Surrogate-model predictions

formula  space group  case  theory  remark  result
wurtzite AlN  -  nearest-neighbor pair of Sn substituting for Al and Fe in place of one Al atom  estimated HSE06  shallow levels aren't counted  0/-2 level, VBM-referenced 4.9 eV
monoclinic HfO2  P21/c, no. 14  interstitial vanadium neighboring interstitial Na  estimated HSE  -  binding energy Eb for Na_i (q = +1) + vanadium_i (q = +3) ⇌ (Na_i–vanadium_i) (q = +4) (positive means attraction) -0.41 eV
α-gallium(III) nitride  -  complex of an interstitial vanadium atom and a substitutional Sc impurity at the Ga site  ML-estimated HSE06  shallow levels aren't counted  charge-state transition level (+2/+3) referenced to the VBM 1.19 eV
silicon  -  Se on Si's site next to interstitial Cu  ML-HSE06  -  E_B (neutral) 0.78 eV
zinc-blende ZnS  -  complex of a C_S substitution and a fluorine interstitial  ML-predicted HSE06  -  binding energy (positive if they attract) (C_S(0) + F_i(0) → C_S–F_i(0)) 1.71 eV
θ-Al2O3  -  complex of a Mo atom occupying an Al site and W substituting for Al  ML-HSE06  shallow levels aren't counted  ε(0/-1) above the valence band maximum 5.46 eV
4H-SiC  -  V_Si defect as a nearest neighbour of Se occupying one Si site  surrogate HSE06  shallow levels aren't counted  ε(0/-1) above the valence band maximum 2.07 eV
β-Ga2O3  -  Al on Ga's site next to interstitial N  ML-estimated HSE06  -  binding energy when E_F lies at the conduction band's bottom 0.14 eV
cubic GaAs  -  complex of Al substituting for Ga and a Zn_Ga substitution  ML-estimated HSE06  -  binding energy of the pair in charge state -1 0 eV
h-BN  P63/mmc  first-neighbour pair formed by C at an interstitial site and substitutional Ba on the B site  estimated HSE06  -  binding energy in the neutral charge state 2.67 eV
zinc-blende BAs  -  first-neighbour pair formed by the H interstitial and the Lu_B substitutional defect  estimated HSE06  -  binding energy associated with Lu_B(0) + H_i(-1) → Lu_B–H_i(-1) 0.42 eV
GaP  -  N interstitial with charge +1, zinc-blende  ML-HSE06  -  long-range migration barrier 1.54 eV